Surrogate-model predictions

wurtzite AlN, Li–Li complex (Li_i–Li_i); ML-predicted HSE06 (remark: shallow levels aren't counted); (2+/0) thermodynamic transition level below the conduction band edge: 1.01 eV
theta-Al2O3, C–S complex (C_i–S_O); surrogate HSE06 (remark: shallow levels aren't counted); (2+/+) thermodynamic transition level below the conduction band edge: 4.35 eV
low quartz (SiO2), Sr–P complex (SrSi–PSi); surrogate HSE06 (remark: shallow levels aren't counted); (0/−) thermodynamic transition level below the conduction band edge: 5.32 eV
rutile SnO2, Se–Al complex (SeO–AlSn); ML-predicted HSE06 (remark: shallow levels aren't counted); (3+/+) thermodynamic transition level below the conduction band edge: 1.67 eV
monoclinic ZrO2, In–F complex (InZr–FO); estimated HSE06 (remark: shallow levels aren't counted); (0/2−) thermodynamic transition level below the conduction band edge: 0.2 eV
orthorhombic HfO2 (Pca21), H–P complex (H_i–P_Hf); surrogate HSE06 (remark: shallow levels aren't counted); (2+/0) thermodynamic transition level below the conduction band edge: 2.67 eV
4H-SiC, Mn–S complex (Mn_i–S_C); ML-estimated HSE06 (remark: shallow levels aren't counted); (4+/3+) thermodynamic transition level below the conduction band edge: 3.11 eV
CaF2 (Fm-3m), Ge on Ca's site next to interstitial N; ML-estimated HSE06 (remark: shallow levels aren't counted); (3+/+) thermodynamic transition level below the conduction band edge: 6.86 eV
Si-I, Co–Na complex (Co_i–Na_Si); ML-predicted HSE06 (remark: shallow levels aren't counted); (+/0) thermodynamic transition level below the conduction band edge: 0.87 eV
cubic MgO (Fm-3m), F–As complex (FO–AsMg); ML-HSE06 (remark: shallow levels aren't counted); (3+/2+) thermodynamic transition level below the conduction band edge: 4.65 eV
monoclinic InGaZnO4 (P2/m), Sn–B complex (SnIn–BIn), modeled as an ordered alloy; ML-estimated HSE06 (remark: shallow levels aren't counted); (2+/+) thermodynamic transition level below the conduction band edge: 2.92 eV